orthorhombic C$_{4}$SiTa$_{2}$ (Ibam)
functional: ML-r²SCAN
speed of sound (transverse waves): 4.07 km/s

cubic BeGdNi$_{3}$ (Pm-3m)
functional: ML-r²SCAN
speed of sound (transverse waves): 2.23 km/s

orthorhombic calcium cyanamide (Pna2$_{1}$)
functional: ML-r²SCAN
speed of sound (transverse waves): 2.86 km/s

Sr2MnZn22Rh (C2/m)
functional: ML-r²SCAN
speed of sound (transverse waves): 2.40 km/s

Y4IrPd3 (Pmm2)
functional: ML-r²SCAN
speed of sound (transverse waves): 1.89 km/s

Mg3Pd2Ga (P4/mmm)
functional: ML-r²SCAN
speed of sound (transverse waves): 2.22 km/s

LaTa13 (Fm-3c)
functional: ML-r²SCAN
speed of sound (transverse waves): 1.77 km/s

tetragonal GaInSe$_{4}$Tl$_{2}$ (I-42m)
functional: ML-r²SCAN
speed of sound (transverse waves): 1.51 km/s

monoclinic Ba$_{2}$CaSrZn$_{4}$ (C2/m)
functional: ML-r²SCAN
speed of sound (transverse waves): 1.53 km/s

cubic GaNb$_{2}$Te$_{4}$ (Fd-3m)
functional: ML-r²SCAN
speed of sound (transverse waves): 2.01 km/s

tetragonal Pd$_{4}$Sb$_{3}$Sr$_{2}$Zn (P-4m2)
functional: ML-r²SCAN
speed of sound (transverse waves): 1.73 km/s

MgIr3Al2 (P4/mmm)
functional: ML-r²SCAN
speed of sound (transverse waves): 3.12 km/s